Estimated by a model fitted to DFT

Task: estimate the ML-predicted r2SCAN+rVV10 result for rhombohedral YOF(0001) covered by cubic AcH2(111) (remark: this method failed a lab check: work of separation).
Answer: work of separation 0.66 J/m²